Machine-learning estimates, not calculations

When cubic Mo (100) on a tetragonal SrO2 (001) substrate is calculated with surrogate r2SCAN+rVV10 (remark: this method failed a lab check: work of separation), the work per unit area to separate the interface into two free surfaces is 4.95 J/m².
We ran surrogate r2SCAN+rVV10 on Pnma Ca3SiO(100) on Pnma Ca3AsN(100) and found that its work per unit area to separate the interface into two free surfaces is 2.07 J/m².
When tetragonal Ta2Ni (110) on a tetragonal Co2B (110) substrate is calculated with surrogate r2SCAN+rVV10, the work per unit area to separate the interface into two free surfaces is 5.4 J/m².
When P6/mmm YSi2(10-10) on F-43m BeSe(100) is calculated with surrogate r2SCAN+rVV10 (remark: this method failed a lab check: work of separation), the work per unit area to separate the interface into two free surfaces is 0.54 J/m².
When Im-3m Na(100) on Immm LiC(011) is calculated with surrogate r2SCAN+rVV10 (remark: this method failed a lab check: work of separation), the work per unit area to separate the interface into two free surfaces is 0.44 J/m².
We ran surrogate r2SCAN+rVV10 on C2/m Hf2Te(100) on P63/mmc Mg(10-11) and found that its work per unit area to separate the interface into two free surfaces is 1.49 J/m².
We ran surrogate r2SCAN+rVV10 on tetragonal VNi3 (101) on a hexagonal MoSe2 (0001) substrate (remark: this method failed a lab check: work of separation) and found that its work per unit area to separate the interface into two free surfaces is 1.69 J/m².
We ran surrogate r2SCAN+rVV10 on hexagonal NiSb (0001) on a cubic Ti3InN (111) substrate and found that its work per unit area to separate the interface into two free surfaces is 3.71 J/m².
We ran surrogate r2SCAN+rVV10 on cubic CaSe (100) on a cubic ScF3 (100) substrate and found that its work per unit area to separate the interface into two free surfaces is 0.43 J/m².
When orthorhombic Cu2ZnSiS4 (010) on a trigonal SrMg2N2 (0001) substrate is calculated with surrogate r2SCAN+rVV10, the work per unit area to separate the interface into two free surfaces is 1.03 J/m².
We ran surrogate r2SCAN+rVV10 on orthorhombic PdGe (111) on a rhombohedral KLaO2 (0001) substrate (remark: this method failed a lab check: work of separation) and found that its work per unit area to separate the interface into two free surfaces is 0.53 J/m².
When P4/nmm TaMoN(001) on P41212 TeO2(101) is calculated with surrogate r2SCAN+rVV10 (remark: this method failed a lab check: work of separation), the work per unit area to separate the interface into two free surfaces is 1.5 J/m².
When hexagonal BaNiO3 (10-10) on a cubic LiF (100) substrate is calculated with surrogate r2SCAN+rVV10, the work per unit area to separate the interface into two free surfaces is 0.44 J/m².
We ran surrogate r2SCAN+rVV10 on monoclinic BiO2 (100) on a tetragonal Cu2CdSnTe4 (101) substrate and found that its work per unit area to separate the interface into two free surfaces is 0.58 J/m².
We ran surrogate r2SCAN+rVV10 on Fd-3m LaNi2(111) on R-3c InF3(01-12) (remark: this method failed a lab check: work of separation) and found that its work per unit area to separate the interface into two free surfaces is 2.9 J/m².
When tetragonal YB4 (001) on a cubic Mo (100) substrate is calculated with surrogate r2SCAN+rVV10, the work per unit area to separate the interface into two free surfaces is 5.39 J/m².
When cubic KCl (110) on a hexagonal BeO (11-20) substrate is calculated with surrogate r2SCAN+rVV10, the work per unit area to separate the interface into two free surfaces is 0.29 J/m².
When the interface between CuZn (110) and Ta-terminated ε-Fe2N-type Ta2N (0001) is calculated with surrogate r2SCAN+rVV10 (remark: this method has passed no lab check, and failed one on pairs that react), the reversible work per unit area to separate the interface into two free surfaces is 4.18 J/m².
We ran surrogate r2SCAN+rVV10 on cubic TmTl (111) on a rhombohedral B6P (01-12) substrate (remark: this method failed a lab check: work of separation) and found that its work per unit area to separate the interface into two free surfaces is 2.65 J/m².
When Fm-3m YH2(111) on R-3c AlF3(0001) is calculated with surrogate r2SCAN+rVV10 (remark: this method failed a lab check: work of separation), the work per unit area to separate the interface into two free surfaces is 0.67 J/m².
We ran surrogate r2SCAN+rVV10 on cubic TaN (100) on a cubic TmIn3 (100) substrate and found that its work per unit area to separate the interface into two free surfaces is 2.27 J/m².
We ran surrogate r2SCAN+rVV10 on tetragonal BaS3 (001) on a monoclinic HfZrO4 (001) [ferroelectric hafnia (100)] substrate and found that its work per unit area to separate the interface into two free surfaces is 0.76 J/m².
When cubic LuS (100) on a rhombohedral PtTe (0001) substrate is calculated with surrogate r2SCAN+rVV10, the work per unit area to separate the interface into two free surfaces is 1.21 J/m².
We ran surrogate r2SCAN+rVV10 on tetragonal W2B (101) on a hexagonal Cd (10-10) substrate and found that its work per unit area to separate the interface into two free surfaces is 2.59 J/m².